| compound | space group | theory | electronic part of the polarisability (αel) [Å³ per formula unit] |
|---|---|---|---|
| In2 S4 Sr1 | Fddd | ML-HSE06 hybrid DFT | 25.1 |
| B1 K2 O3 Rb1 | Pmmn | ML-r2SCAN meta-GGA | 9.4 |
| Bi2 Cl1 Eu1 O4 | P4/mmm | ML-HSE06 hybrid DFT | 18.8 |
| BaMg2V2O8 | P-3 | ML-HSE06 hybrid DFT | 19.1 |